{"compound": "Cd₄TeSeS₂", "space_group": "I4̄2m", "method": "ML-r²SCAN+rVV10 and r²SCAN", "largest harvesting figure [GPa]": 0.73}
{"compound": "Ba₅Ag₄Sn₄Pt₃Au₂", "space_group": "P6̄m2", "method": "ML-r2SCAN", "reflectance (550 nm) [%]": 47.8}
{"compound": "Sr₄LaTa₂WN₉", "space_group": "Cm", "method": "ML-r2SCAN", "hydrostatic bulk modulus [GPa]": 91}
{"compound": "Ir₃RhGaAl₂Sn₂", "space_group": "Amm2", "method": "ML-r2SCAN", "hydrostatic bulk modulus [GPa]": 174}